Calculated results with some random noise added

wurtzite GaN, complex of the Ge_Ga substitutional defect and the Ga vacancy at nearest-neighbour separation / approximate HSE06 / thermodynamic charge transition level (-1/-2) from the valence band 1.53 eV
Ga2O3, Sb in interstitial configuration [+5], β-phase / approximate HSE06 (remark: r2SCAN's barrier changed by +0.42 eV from the smaller supercell to the larger, so it may not be converged in the cell's size; In r2SCAN a form with the displaced host atom further from the guest, or the host further rearranged, lies up to 0.7 eV below the lowest compact form; The r2SCAN search in 90 sites also met a path whose top is at only about 1.3 eV) / migration energy (along [0 0 1]) 2 eV